{"formula": "Pd₄CaLa₂P₃", "sg": "No. 115", "xc": "ML-r²SCAN", "C_abs/V of a small sphere in water (700–1350 nm) [μm²/μm³]": 7.19}
{"formula": "Sr2Rh4MgGe3", "sg": "P1", "xc": "ML-r²SCAN", "C_abs/V of a small sphere in water (700–1350 nm) [μm²/μm³]": 5.82}
{"formula": "ZrCrNi4", "sg": "F-43m", "xc": "ML-r²SCAN", "C_abs/V of a small sphere in water (700–1350 nm) [μm²/μm³]": 3.37}
{"formula": "Si₂Ru₅P", "sg": "No. 55", "xc": "ML-r²SCAN", "C_abs/V of a small sphere in water (700–1350 nm) [μm²/μm³]": 4.54}
{"formula": "CoSc₂Si", "sg": "No. 38", "xc": "ML-r²SCAN", "C_abs/V of a small sphere in water (700–1350 nm) [μm²/μm³]": 4.98}
{"formula": "ZnCaSr", "sg": "No. 107", "xc": "ML-r²SCAN", "C_abs/V of a small sphere in water (700–1350 nm) [μm²/μm³]": 5.94}
{"formula": "Pd₄CaLa₂Ge₃", "sg": "No. 38", "xc": "ML-r²SCAN", "C_abs/V of a small sphere in water (700–1350 nm) [μm²/μm³]": 7.31}
{"formula": "Sr2PdPt4Al3", "sg": "P-4m2", "xc": "ML-r²SCAN", "C_abs/V of a small sphere in water (700–1350 nm) [μm²/μm³]": 5.45}
{"formula": "Au₂Pd₆Sc", "sg": "No. 136", "xc": "ML-r²SCAN", "C_abs/V of a small sphere in water (700–1350 nm) [μm²/μm³]": 5.10}
{"formula": "Cu₃AlHfP₃", "sg": "No. 63", "xc": "ML-r²SCAN+rVV10", "C_abs/V of a small sphere in water (700–1350 nm) [μm²/μm³]": 5.34}
{"formula": "Sr3CaAl4Ga4Pt8", "sg": "F-43m", "xc": "ML-r²SCAN", "C_abs/V of a small sphere in water (700–1350 nm) [μm²/μm³]": 5.27}
{"formula": "Ti6Nb6Ga3Sn", "sg": "C2/m", "xc": "ML-r²SCAN", "C_abs/V of a small sphere in water (700–1350 nm) [μm²/μm³]": 4.11}
{"formula": "Ag₃S₄", "sg": "No. 148", "xc": "ML-r²SCAN", "C_abs/V of a small sphere in water (700–1350 nm) [μm²/μm³]": 21.3}
{"formula": "PtFe₃Ga₂", "sg": "No. 59", "xc": "ML-r²SCAN", "C_abs/V of a small sphere in water (700–1350 nm) [μm²/μm³]": 4.96}
{"formula": "Pd₃Sc₂Ge₂", "sg": "No. 12", "xc": "ML-r²SCAN", "C_abs/V of a small sphere in water (700–1350 nm) [μm²/μm³]": 5.46}
{"formula": "Bi₄Sr₃Cs", "sg": "No. 216", "xc": "ML-r²SCAN+rVV10", "C_abs/V of a small sphere in water (700–1350 nm) [μm²/μm³]": 10.5}
{"formula": "ZnHf₅", "sg": "No. 123", "xc": "ML-r²SCAN", "C_abs/V of a small sphere in water (700–1350 nm) [μm²/μm³]": 5.54}
{"formula": "Pd₈GeSb₂", "sg": "No. 12", "xc": "ML-r²SCAN", "C_abs/V of a small sphere in water (700–1350 nm) [μm²/μm³]": 5.51}
{"formula": "TaCr₂N₃", "sg": "No. 123", "xc": "ML-r²SCAN", "C_abs/V of a small sphere in water (700–1350 nm) [μm²/μm³]": 5.73}
{"formula": "Ga₂Sr₃Sb₄", "sg": "No. 12", "xc": "ML-r²SCAN+rVV10", "C_abs/V of a small sphere in water (700–1350 nm) [μm²/μm³]": 2.55}
{"formula": "InHf₂ScC", "sg": "No. 123", "xc": "ML-r²SCAN", "C_abs/V of a small sphere in water (700–1350 nm) [μm²/μm³]": 3.32}
{"formula": "Ni₆Y₃Sb₅", "sg": "No. 71", "xc": "ML-r²SCAN", "C_abs/V of a small sphere in water (700–1350 nm) [μm²/μm³]": 7.25}
{"formula": "VAuNi", "sg": "P4/nmm", "xc": "ML-r²SCAN", "C_abs/V of a small sphere in water (700–1350 nm) [μm²/μm³]": 3.68}
{"formula": "Y₄SiN₂", "sg": "No. 63", "xc": "ML-r²SCAN", "C_abs/V of a small sphere in water (700–1350 nm) [μm²/μm³]": 9.0}
{"formula": "Sc₈P₃NO₃", "sg": "No. 166", "xc": "ML-r²SCAN", "C_abs/V of a small sphere in water (700–1350 nm) [μm²/μm³]": 12.6}
{"formula": "AlNiMg₂", "sg": "No. 139", "xc": "ML-r²SCAN", "C_abs/V of a small sphere in water (700–1350 nm) [μm²/μm³]": 4.87}
{"formula": "Al₂PrSi₂", "sg": "No. 164", "xc": "ML-r²SCAN", "C_abs/V of a small sphere in water (700–1350 nm) [μm²/μm³]": 7.06}
{"formula": "Sr3Ti12In", "sg": "P4/mmm", "xc": "ML-r²SCAN", "C_abs/V of a small sphere in water (700–1350 nm) [μm²/μm³]": 4.85}
{"formula": "TiNdGe", "sg": "No. 129", "xc": "ML-r²SCAN", "C_abs/V of a small sphere in water (700–1350 nm) [μm²/μm³]": 5.46}
{"formula": "Ga₃PdSc₂", "sg": "No. 194", "xc": "ML-r²SCAN", "C_abs/V of a small sphere in water (700–1350 nm) [μm²/μm³]": 5.21}
{"formula": "LaMn5P3", "sg": "Cmcm", "xc": "ML-r²SCAN", "C_abs/V of a small sphere in water (700–1350 nm) [μm²/μm³]": 5.21}
{"formula": "BaCoGaSn2", "sg": "I-4m2", "xc": "ML-r²SCAN", "C_abs/V of a small sphere in water (700–1350 nm) [μm²/μm³]": 4.56}